monoclinic Ag8Si2Sn in C2/m by ML-r²SCAN → imaginary dielectric function ε_2 (interband only) at 1.25 eV 28.1
HfBi2Ni3 in P4/mmm by ML-r²SCAN → imaginary dielectric function ε_2 (interband only) at 1.25 eV 26.7
tetragonal Rh7NiTe2 (rhodium nickel telluride) in I4/mmm by ML-r²SCAN → imaginary dielectric function ε_2 (interband only) at 1.25 eV 49.3
Zn2In3Cu2Si4Ru2 in P4mm by ML-r²SCAN → imaginary dielectric function ε_2 (interband only) at 1.25 eV 26.7
tetragonal Sr4La2Ag3O2 (strontium lanthanum silver oxide) in I4/mmm by ML-r2SCAN+rVV10 → imaginary dielectric function ε_2 (interband only) at 1.25 eV 13.1
orthorhombic Sc3CoZn intermetallic in Fmmm by ML-r²SCAN → imaginary dielectric function ε_2 (interband only) at 1.25 eV 29.3
orthorhombic Ba6Ga5Zn intermetallic in Cmmm by ML-r²SCAN → imaginary dielectric function ε_2 (interband only) at 1.25 eV 25.2
Ti4WAu3 in P4/mmm by ML-r²SCAN → imaginary dielectric function ε_2 (interband only) at 1.25 eV 27.3
orthorhombic LaTaZn2Sc intermetallic in Imm2 by ML-r²SCAN → imaginary dielectric function ε_2 (interband only) at 1.25 eV 32.4
tetragonal SrAlAgGa2 intermetallic in P4/mmm by ML-r²SCAN → imaginary dielectric function ε_2 (interband only) at 1.25 eV 23.3
monoclinic Si9Ni8Ir4 in Cc by ML-r²SCAN → imaginary dielectric function ε_2 (interband only) at 1.25 eV 24.9
monoclinic Mg3In5BiPd2Au3 in C2/c by ML-r²SCAN → imaginary dielectric function ε_2 (interband only) at 1.25 eV 38.5
tetragonal VPd12Sb3 (vanadium palladium antimonide) in P4/mmm by ML-r²SCAN → imaginary dielectric function ε_2 (interband only) at 1.25 eV 39.0
ZrFe4Ir5 in P4/mmm by ML-r²SCAN → imaginary dielectric function ε_2 (interband only) at 1.25 eV 38.1
monoclinic Sc3Cu2Si4 (scandium copper silicide) in C2/m by ML-r²SCAN → imaginary dielectric function ε_2 (interband only) at 1.25 eV 22.5
orthorhombic LaGa2Zn intermetallic in Pnma by ML-r²SCAN → imaginary dielectric function ε_2 (interband only) at 1.25 eV 24.9
monoclinic La4RhPtAu2 intermetallic in P2/m by ML-r²SCAN → imaginary dielectric function ε_2 (interband only) at 1.25 eV 32.4
orthorhombic Pt6GaMn5 intermetallic in Immm by ML-r²SCAN → imaginary dielectric function ε_2 (interband only) at 1.25 eV 31.1
tetragonal Hf2Bi2N (hafnium bismuth nitride) in I4/mmm by ML-r²SCAN → imaginary dielectric function ε_2 (interband only) at 1.25 eV 15.5
tetragonal Ti9Ge5Si2 in I-42m by ML-r²SCAN → imaginary dielectric function ε_2 (interband only) at 1.25 eV 25.0
hexagonal YOs2 intermetallic in P63/mmc by ML-r²SCAN → imaginary dielectric function ε_2 (interband only) at 1.25 eV 40.1
monoclinic IrPt3Al4 intermetallic in P2/m by ML-r²SCAN → imaginary dielectric function ε_2 (interband only) at 1.25 eV 17.6
BaSr2Ni7B2 in R-3m by ML-r²SCAN → imaginary dielectric function ε_2 (interband only) at 1.25 eV 27.8
hexagonal BeZnN (beryllium zinc nitride) in P63/mcm by ML-r²SCAN → imaginary dielectric function ε_2 (interband only) at 1.25 eV 1.95